Predictions of a model fitted to DFT for known or invented materials (not calculations).

Formula & Method & Remark & Conduction-edge offset (barrier for electrons) [eV] \\
\hline
a-P0.9Er0.1O1.5/monolayer molybdenum disulfide gate stack & ML-r²SCAN with hybrid band edges & a learned potential made the glass; this method failed a lab check; 4f levels left out & 3.2 \\